Within ML-r2SCAN, Sn2Ir3MgGa4 (space group P-4m2) is found to have a mean interband ε2 from 800 to 2500 nm of 39.9.
trigonal Zn20Te5Pd3Pt2 (space group P-3m1) was studied in ML-r2SCAN, where its mean interband ε2 from 800 to 2500 nm equals 30.0.